LaAl4InO9 [P21], at 300 K / ML-DFT (r2SCAN) / isotopically pure lattice thermal conductivity: 2.45 W m⁻¹ K⁻¹
LaCu2Te3 [C2/m], (20-1) surface / ML-DFT (r2SCAN) / ΔE_O* (r2SCAN): 0.37 eV
triclinic Li10AlAs3Se14 [#2], lithium vacancy diffusion, ion charge: 1, path: the easiest / ML-HSE06 on a learned potential's paths / barrier height for migration: 0.38 eV
HfZrAgAu [P21/m] / ML-DFT (r2SCAN) / intraband plasma frequency: 3.42 eV